Neural-network predictions (not first-principles results).

Y2Ho3Mn8Fe11B12 in P42/n, No. 86; ML-r2SCAN; bare plasma frequency ωpl: 1.67 eV
Ir2CrSi in I4/mmm, No. 139; ML-r2SCAN; bare plasma frequency ωpl: 2.65 eV
Ca2Be2In14Te13 in P-3m1, No. 164; ML-r2SCAN; bare plasma frequency ωpl: 0.99 eV
Zr4CoCuN2 in Pm, No. 6; ML-r2SCAN; bare plasma frequency ωpl: 2.26 eV
RhSn5 in P4/mmm, No. 123; ML-r2SCAN; bare plasma frequency ωpl: 5.41 eV
MnPtIrGa in F-43m; ML-r2SCAN; bare plasma frequency ωpl: 5.14 eV
Zr2SnSb3 in P-4m2; ML-r2SCAN; bare plasma frequency ωpl: 3.38 eV
Ti2Fe3Zn2 in C2/m, No. 12; ML-r2SCAN; bare plasma frequency ωpl: 3.22 eV
Sr3LaK2O8 in Cmm2, No. 35; ML-r2SCAN; bare plasma frequency ωpl: 0.85 eV
YSc2Hf6Al3 in P4/mmm, No. 123; ML-r2SCAN; bare plasma frequency ωpl: 2.87 eV
CuSb2Te in P-3m1, No. 164; ML-r2SCAN+rVV10, from the Fermi surface; direction-averaged plasma frequency: 4.44 eV
ScHfMn4 in F-43m, No. 216; ML-r2SCAN; bare plasma frequency ωpl: 2.37 eV